Surrogate-model predictions

R-3 MgPSe3(0001) on Fm-3m Li2O(111) | ML-estimated r²SCAN+rVV10 | ideal work of separation (W_sep): 0.31 J/m^2
film of Zr₅Te₆ (11-20) [P-3m1] on HfS₃ (001) [P2₁/m] | ML-estimated r²SCAN+rVV10 (remark: this method failed a lab check: work of separation) | ideal work of separation (W_sep): 1.13 J/m^2
Pm-3m Ca3SnO(110) on F-43m CdS(110) | ML-estimated r²SCAN+rVV10 | ideal work of separation (W_sep): 1.26 J/m^2
film of Cu (111) [Fm-3m] on Sr₂NBr (10-14) [R-3m] | ML-estimated r²SCAN+rVV10 (remark: this method failed a lab check: work of separation) | ideal work of separation (W_sep): 1.08 J/m^2
Pnma PtSi(011) on I41/amd Sn(101) | ML-estimated r²SCAN+rVV10 | ideal work of separation (W_sep): 1.57 J/m^2
film of HfTe₂ (0001) [P-3m1] on Sc₂O₂S (0001) [P6₃/mmc] | ML-estimated r²SCAN+rVV10 (remark: this method failed a lab check: work of separation) | ideal work of separation (W_sep): 0.28 J/m^2
film of ScAuSn (100) [F-43m] on SrTe (100) [Fm-3m] | ML-estimated r²SCAN+rVV10 | ideal work of separation (W_sep): 1.2 J/m^2
film of HfSiS (001) [P4/nmm] on Ir₂Si (100) [Pnma] | ML-estimated r²SCAN+rVV10 | ideal work of separation (W_sep): 1.85 J/m^2
Al (111) on TiC (001) (rock salt type) | ML-estimated r²SCAN+rVV10 (remark: this method has passed no lab check, and failed one on pairs that react) | separation work: 2.04 J/m^2
film of Ti₂AlN (0001) [P6₃/mmc] on CoB (110) [Pnma] | ML-estimated r²SCAN+rVV10 | ideal work of separation (W_sep): 5.31 J/m^2
film of ScPt₃ (111) [Pm-3m] on Ti₃Al (0001) [P6₃/mmc] | ML-estimated r²SCAN+rVV10 | ideal work of separation (W_sep): 5.11 J/m^2
film of Fe₂B (001) [I4/mcm] on MoGe₂ (101) [Pnma] | ML-estimated r²SCAN+rVV10 | ideal work of separation (W_sep): 3.75 J/m^2
film of TiGe₂ (111) [Fddd] on ZrTe₅ (010) [Cmcm] | ML-estimated r²SCAN+rVV10 | ideal work of separation (W_sep): 0.39 J/m^2
film of MnPt (001) [P4/mmm] on Y₂BiO₂ (001) [I4/mmm] | ML-estimated r²SCAN+rVV10 | ideal work of separation (W_sep): 2.95 J/m^2
film of LuIr₂ (111) [Fd-3m] on LaPt₂ (111) [Fd-3m] | ML-estimated r²SCAN+rVV10 | ideal work of separation (W_sep): 4.65 J/m^2
film of SrTl (100) [Pm-3m] on YIr₂ (100) [Fd-3m] | ML-estimated r²SCAN+rVV10 | ideal work of separation (W_sep): 2.42 J/m^2
film of MgB₉N (10-11) [R-3m] on La₂O₂S (0001) [P-3m1] | ML-estimated r²SCAN+rVV10 | ideal work of separation (W_sep): 1.81 J/m^2
film of Gd₂BiO₂ (101) [I4/mmm] on TbHg (100) [Pm-3m] | ML-estimated r²SCAN+rVV10 | ideal work of separation (W_sep): 2.16 J/m^2
film of NiGe (011) [Pnma] on RbPrSe₂ (10-11) [R-3m] | ML-estimated r²SCAN+rVV10 (remark: this method failed a lab check: work of separation) | ideal work of separation (W_sep): 0.65 J/m^2
film of YCuS₂ (101) [Pnma] on Xe (111) [Fm-3m] | ML-estimated r²SCAN+rVV10 | ideal work of separation (W_sep): 0.22 J/m^2
Fm-3m SrTe(100) on F-43m Li2AgSb(100) | ML-estimated r²SCAN+rVV10 | ideal work of separation (W_sep): 0.87 J/m^2
film of GaSb (100) [F-43m] on BaZnO₂ (10-12) [P3₁21] | ML-estimated r²SCAN+rVV10 | ideal work of separation (W_sep): 1.25 J/m^2
film of ThIr₅ (0001) [P6/mmm] on Ac₂O₃ (0001) [P-3m1] | ML-estimated r²SCAN+rVV10 (remark: this method failed a lab check: work of separation) | ideal work of separation (W_sep): 2.07 J/m^2
film of KNbO₃ (010) [Amm2] on Se (10-10) [P3₁21] | ML-estimated r²SCAN+rVV10 | ideal work of separation (W_sep): 0.29 J/m^2